Within ML-r²SCAN with HSE06 band edges, RhSi in contact with β-Ga2O3 (-201) (remark: this method failed a lab check) is found to have an electron barrier of 0.10 eV.
the K3DyAs2S8 (010) surface (space group #15) (from the bulk band edges) was studied in ML-r²SCAN+rVV10 (remark: 4f levels left out), where its ionization potential equals 4.82 eV.
a-HfO2 with a largely disordered HfPt overlayer, interfacial oxygen 2 nm⁻² was studied in ML-DFT (r2SCAN) (remark: a learned potential made the glass), where its unrelaxed work of separation equals 4.25 J/m².
LiIn2AsSe2 (space group I-4m2) was studied in ML-DFT (r2SCAN) (remark: without LO-TO splitting), where its highest zone-center phonon equals 355 cm-1.